Estimates for ideal, clean interfaces

Calculations on D0a Cu₃Al(001)/hexagonal ZrB₂(0001) with ML-estimated r²SCAN+rVV10 yield a W_sep of 3.92 J m-2. Calculations on MgCu2-type ZrW₂(100)/tetragonal SnO(001) with ML-estimated r²SCAN+rVV10 (remark: this method failed a lab check: work of separation) yield a W_sep of 1.71 J m-2. With ML-estimated r²SCAN+rVV10, we obtain for Fd-3m YRh2(111) on Fd-3m NdMg2(111) a W_sep of 2.92 J m-2. Calculations on rhombohedral PdCoO₂(011̄5)/pyrite-type PdAs₂(111) with ML-estimated r²SCAN+rVV10 yield a W_sep of 2.52 J m-2.